Output of a DFT surrogate for possibly hypothetical materials.

At the ML-r2SCAN level, the neutral point defect V$_{\mathrm{Te}}$ in orthorhombic praseodymium aluminum telluride (Pr$_{2}$AlTe) (space group Cmcm, No. 63) (Te-rich) shows a formation energy of 4.27 eV. According to ML-r2SCAN, hexagonal Li1 Na2 Nb2 O6 Ta1 (space group P$\bar{6}$m2, No. 187) has a mean electron effective mass of 1.62 m_e. At the ML-r2SCAN level, orthorhombic erbium hafnium tantalum silicide (Er$_{2}$HfTa$_{2}$Si$_{4}$) (space group Pnma, No. 62) shows a shear modulus of 98 GPa. According to ML-r2SCAN+rVV10, monoclinic Br1 Cl2 Rh1 (space group C2/m, No. 12) has an estimated band gap of 1.55 eV. At the ML-vdW-DF3-opt2 level, tetragonal strontium yttrium tin oxide (Sr$_{2}$Y$_{2}$Sn$_{2}$O) (space group I4/mmm, No. 139) shows a formation energy of -1.50 eV/atom. At the ML-r2SCAN with HSE06 band edges level, the interface between TiIr and α-Ga$_{2}$O$_{3}$(0001) (remark: this method failed a lab check) shows an electron barrier of 0.29 eV. According to ML-r2SCAN, monoclinic silver bismuth phosphide (AgBiP$_{3}$) (space group C2/m, No. 12) (at T = 300 K) has an isotopically pure lattice thermal conductivity of 2.00 W/(m K). At the ML-r2SCAN level, the (10-10) surface of IrSn (space group P63/mmc) shows a work function of 4.49 eV. According to ML-r2SCAN+rVV10 with HSE06 band edges, Mg on Sc's site in Sc2Se3 (space group P21/m) (remark: further charges may be stable) has a transition level above valence band (0/-1) of 0.02 eV. According to ML-r2SCAN+rVV10, hexagonal Mg(0001) grown on orthorhombic SrV$_{2}$O$_{6}$(100) (remark: this method failed a lab check) has a work of separation of 1.84 J/m². According to ML-r2SCAN, rhombohedral neodymium zirconium fluoride (NdZr$_{3}$F$_{15}$) (space group R3m, No. 160) has a shear modulus of 38.9 GPa. According to ML-DD-RSH-CAM, the point defect V$_{\mathrm{As}}$ in chalcopyrite MgGeAs$_{2}$ (remark: further charges may be stable) has a transition level above valence band (0/-1) of 0.79 eV. At the ML-r2SCAN+rVV10 level, melt-quenched amorphous In$_{0.58}$W$_{0.22}$Zn$_{0.2}$O$_{1.73}$ (remark: a learned potential made the glass) shows a Young's modulus of 87 GPa. At the ML-r2SCAN level, amorphous Co68B26Mo6 (remark: a learned potential made the glass; the modulus is about 15% above a fully relaxed glass's) shows a Young's modulus of 198 GPa. According to an ML model of the study of adsorption in HSE06+D4 (starting from r2SCAN's structures), the orthorhombic C1 Hf3 O2(010) surface (space group Immm, No. 71) has an adsorption energy of H by HSE06+D4 of -0.70 eV. According to ML-r2SCAN with HSE06's shift, amorphous Ga67Ti33 oxynitride with 33% N (remark: a learned potential made the glass; this method failed a lab check) has an estimated Tauc gap of 3.37 eV.